Predictions of a model fitted to DFT for materials that may not exist.

We ran ML-r²SCAN with HSE06's shift on non-crystalline (Ta₂O₅)₀.₃₇(GeO₂)₀.₃₈₄(TiO₂)₀.₂₄₇ (remark: a learned potential made the glass; this method failed a lab check) and found that its estimated Tauc gap is 4.56 eV. We ran ML-r²SCAN with HSE06's shift on amorphous Zr53La47 oxynitride with 20% N (remark: a learned potential made the glass; this method failed a lab check) and found that its estimated Tauc gap is 3.58 eV. When non-crystalline Ga₃₀Ge₂₃As₂₂Se₂₅ is calculated with ML-r²SCAN with HSE06's shift (remark: a learned potential made the glass; this method failed a lab check), the estimated Tauc gap is 0.87 eV. When non-crystalline Ta₂₁Ge₁₂Si₃₅Sb₃₂ is calculated with ML-r²SCAN with HSE06's shift (remark: a learned potential made the glass; this method failed a lab check), the estimated Tauc gap is 1.29 eV. We ran ML-r²SCAN with HSE06's shift on amorphous Si61Fe39 oxynitride with 10% N (remark: a learned potential made the glass; this method failed a lab check) and found that its estimated Tauc gap is 4.42 eV. We ran ML-r²SCAN with HSE06's shift on non-crystalline (Al₂O₃)₀.₃₈₉(TiO₂)₀.₄₄₄(ZrO₂)₀.₁₆₇ (remark: a learned potential made the glass; this method failed a lab check) and found that its estimated Tauc gap is 4.32 eV. We ran ML-r²SCAN with HSE06's shift on non-crystalline Al₃₂As₄₁Te₂₇ (remark: a learned potential made the glass; this method failed a lab check) and found that its estimated Tauc gap is 1.29 eV. We ran ML-r²SCAN with HSE06's shift on non-crystalline (Sc₂O₃)₀.₃₇₄(HfO₂)₀.₅₆₁(Y₂O₃)₀.₀₆₅ (remark: a learned potential made the glass; this method failed a lab check) and found that its estimated Tauc gap is 5.44 eV. When non-crystalline (HfO₂)₀.₅₅(BaO)₀.₃₇(ZrO₂)₀.₀₈ is calculated with ML-r²SCAN with HSE06's shift (remark: a learned potential made the glass; this method failed a lab check), the estimated Tauc gap is 5.35 eV. When non-crystalline Sb₂₂C₁₆Te₆₂ is calculated with ML-r²SCAN with HSE06's shift (remark: a learned potential made the glass; this method failed a lab check), the estimated Tauc gap is 0.79 eV. When non-crystalline (WO₃)₀.₇₁₈(B₂O₃)₀.₂₁₈(Y₂O₃)₀.₀₆₄ is calculated with ML-r²SCAN with HSE06's shift (remark: a learned potential made the glass; this method failed a lab check), the estimated Tauc gap is 4.29 eV. We ran ML-r²SCAN with HSE06's shift on non-crystalline (TiO₂)₀.₆₅₉(BaO)₀.₂₂₃(B₂O₃)₀.₀₇₃(Bi₂O₃)₀.₀₄₅ (remark: a learned potential made the glass; this method failed a lab check) and found that its estimated Tauc gap is 4.09 eV. We ran ML-r²SCAN with HSE06's shift on amorphous P43Ge12As7Te38 (remark: a learned potential made the glass; this method failed a lab check) and found that its estimated Tauc gap is 0.56 eV. We ran ML-r²SCAN with HSE06's shift on amorphous Si54B40P6 oxide (remark: a learned potential made the glass; this method failed a lab check) and found that its estimated Tauc gap is 8.14 eV. When non-crystalline (SiO₂)₀.₇₉₆(Al₂O₃)₀.₁₀₅(GeO₂)₀.₀₉₉ is calculated with ML-r²SCAN with HSE06's shift (remark: a learned potential made the glass; this method failed a lab check), the estimated Tauc gap is 5.99 eV. We ran ML-r²SCAN with HSE06's shift on amorphous Cr63Zr18Al14Ti5 oxide (remark: a learned potential made the glass; this method failed a lab check) and found that its estimated Tauc gap is 3.84 eV. We ran ML-r²SCAN with HSE06's shift on amorphous Si67Ge30La3 oxide (remark: a learned potential made the glass; this method failed a lab check) and found that its estimated Tauc gap is 5.92 eV. When non-crystalline Zr₂₃Sn₉Ba₈Te₆₀ is calculated with ML-r²SCAN with HSE06's shift (remark: a learned potential made the glass; this method failed a lab check), the estimated Tauc gap is 1.23 eV. We ran ML-r²SCAN with HSE06's shift on amorphous Hf69Zr31 oxynitride with 50% N (remark: a learned potential made the glass; this method failed a lab check) and found that its estimated Tauc gap is 3.10 eV. We ran ML-r²SCAN with HSE06's shift on amorphous Si43B32Ti13Mg12 oxide (remark: a learned potential made the glass; this method failed a lab check) and found that its estimated Tauc gap is 4.67 eV. When non-crystalline (CaO)₀.₅(HfO₂)₀.₅ is calculated with ML-r²SCAN with HSE06's shift (remark: a learned potential made the glass; this method failed a lab check), the estimated Tauc gap is 5.49 eV. When non-crystalline Al₀.₇₃B₀.₂₁Si₀.₀₆O₀.₈₆₃N₀.₄₄₅ is calculated with ML-r²SCAN with HSE06's shift (remark: a learned potential made the glass; this method failed a lab check), the estimated Tauc gap is 5.04 eV. We ran ML-r²SCAN with HSE06's shift on non-crystalline (Ta₂O₅)₀.₄₁₃(HfO₂)₀.₄₁₃(La₂O₃)₀.₁₇₅ (remark: a learned potential made the glass; this method failed a lab check) and found that its estimated Tauc gap is 4.93 eV. We ran ML-r²SCAN with HSE06's shift on non-crystalline (B₂O₃)₀.₂₄₂(Al₂O₃)₀.₂₂₇(SiO₂)₀.₄₃₈(Y₂O₃)₀.₀₉₄ (remark: a learned potential made the glass; this method failed a lab check) and found that its estimated Tauc gap is 6.68 eV. When non-crystalline Ti₂₉Ga₉Sb₆₂ is calculated with ML-r²SCAN with HSE06's shift (remark: a learned potential made the glass; this method failed a lab check), the estimated Tauc gap is 1.35 eV. We ran ML-r²SCAN with HSE06's shift on non-crystalline Ti₄₈Ga₆Te₄₆ (remark: a learned potential made the glass; this method failed a lab check) and found that its estimated Tauc gap is 1.81 eV. When non-crystalline Ta₁₀As₉₀ (at.%) is calculated with ML-r²SCAN with HSE06's shift (remark: a learned potential made the glass; this method failed a lab check), the estimated Tauc gap is 1.16 eV. When amorphous Ga46Si54 is calculated with ML-r²SCAN with HSE06's shift (remark: a learned potential made the glass; this method failed a lab check), the estimated Tauc gap is 1.26 eV. When non-crystalline Si₀.₅₇Al₀.₂₆Sr₀.₁₇O₁.₄₁₁N₀.₁₉₂ is calculated with ML-r²SCAN with HSE06's shift (remark: a learned potential made the glass; this method failed a lab check), the estimated Tauc gap is 5.84 eV. When non-crystalline Si₄Se₆₀S₃₆ is calculated with ML-r²SCAN with HSE06's shift (remark: a learned potential made the glass; this method failed a lab check), the estimated Tauc gap is 1.73 eV. When non-crystalline Al₀.₇₉Zr₀.₂₁O₁.₂₉N₀.₂₁ is calculated with ML-r²SCAN with HSE06's shift (remark: a learned potential made the glass; this method failed a lab check), the estimated Tauc gap is 4.56 eV. We ran ML-r²SCAN with HSE06's shift on amorphous N60Si28Al12 oxide (remark: a learned potential made the glass; this method failed a lab check) and found that its estimated Tauc gap is 4.77 eV.